Estimates, from a fitted model

Columns: ML-estimated bulk modulus [GPa]; ML-estimated formation enthalpy per atom [eV atom⁻¹]; ML-estimated linear thermal expansion coefficient [ppm/°C]
Ta$_2$MgPb$_3$O$_9$ | 111 -2.4 7.2
CaSeSn$_3$ (I4mm) | 46.8 -0.68 18
Mg$_3$Lu$_6$Ca$_2$SiS$_{16}$ | 69 -2.0 9
NdGa3F12 | 57 -3.3 11
NiGaFe | 141 -0.29 15
Sm2Hf2O7 | 175 -3.8 8
C50N2 (P-4n2) | 158 0.06 4.6
KGa(SiO3)2 | 75 -2.8 10